Approximate values from a learned model (not first-principles results).

crystal, symmetry, method, result
EuPdClO6, P312, ML-HSE06 hybrid DFT, estimated Eg (direct) 2.14 eV
Na(110) on LiF(110) (rock salt structure), -, ML-r2SCAN+rVV10, interfacial spacing d 2.40 Å